# Surrogate-model predictions for real and hypothetical materials

Within ML-r2SCAN+rVV10, a neutral Te vacancy defect in InKTe2 [No. 140] (Te-rich) is found to have an E_f of 2.2 eV. Within ML-r2SCAN+rVV10, a neutral Cu vacancy defect in Cu2MgSiTe4 [No. 121] (Cu-rich) is found to have an E_f of 0.2 eV. Within ML-DFT-r2SCAN, a neutral N vacancy defect in HoN2Ta [No. 62] (N-rich) is found to have an E_f of 3.5 eV. Within ML-DFT-r2SCAN, a neutral C vacancy in Hf2Sn2C [P-3m1] (C-rich) is found to have an E_f of 2.3 eV. A neutral N vacancy defect in ordered Ta0.5Nb0.5N [No. 166] (N-rich) was studied in ML-DFT-r2SCAN, where its E_f equals 1.6 eV. A neutral Sc vacancy in Sc2Rh2Pd [I4/mmm] (Sc-rich) was studied in ML-DFT-r2SCAN, where its E_f equals 3.7 eV. Within ML-DFT-r2SCAN, a neutral Fe vacancy defect in As2FeIn6Y4 [No. 162] (Fe-rich) is found to have an E_f of 0.0 eV. A neutral Se vacancy defect in Ac6Se5Ti [No. 12] (Se-rich) was studied in ML-DFT-r2SCAN, where its E_f equals 5.0 eV.